triclinic Cs₃NbV₄H₃O₁₅ (No. 1) by ML-DFT (r2SCAN) → electron effective mass 10.8 electron masses
a-Ga₀.₆Zr₀.₄O₁.₇/single-layer molybdenum disulfide interface by ML-r2SCAN with hybrid band edges (remark: a learned potential made the glass; this method failed a lab check) → electron barrier 1.24 eV
MgV2Fe3 (P4/mmm) by ML-r2SCAN+rVV10 → shear modulus 70 GPa
hexagonal Sc₂Mn₃Ni (No. 194) by ML-DFT (r2SCAN) → bulk modulus 79 GPa
In₀.₅Ga₀.₅Sb/AlAs₀.₅Sb₀.₅ heterojunction (substrate: GaSb(001)) by ML-HSE06 with spin–orbit coupling (remark: this method failed a lab check) → hole barrier from the first layer into the second 0.76 eV
K2BaS12O12 (P2/c), at 300 K by ML-DFT (r2SCAN) → isotopically pure lattice thermal conductivity 0.50 W/(m K)
orthorhombic GdY₃As₈Rh₁₆(100) (No. 62) by ML-RPBE → adsorption energy of H by RPBE -0.56 eV
tetragonal MgSc₂Ta₆Nb₉Co (No. 123) by ML-DFT (r2SCAN) → shear modulus 40.6 GPa